Rough figures, taken from calculations and perturbed at random

compound, space group, case, functional, (0/-) charge transition level above the VBM [eV]
HfO2 (hafnium oxide), "Pca21, orthorhombic", Al_Hf, approximate hybrid DFT (HSE06), 1.06